Calculated results with some random noise added

Task: estimate the approximate r2SCAN result for Fe_int, q = +1 in SnO (tetragonal, unpaired electrons: 3).
Answer: migration barrier (within the (0 0 1) plane) 0.58 eV

Task: estimate the approximate HSE06 result for Mg_i [+2] in BAs (zinc-blende).
Answer: activation energy for migration (in all three dimensions) 2.4 eV